These calculated values have been blurred a little, so none is exact

Crystal	System	Functional	Pair binding energy (Cl_C(0) + Ga_Si(-1) → Cl_C–Ga_Si(-1)) [eV]
4H-SiC	Cl on C's site next to Ga on Si's site	approximate HSE06	0.99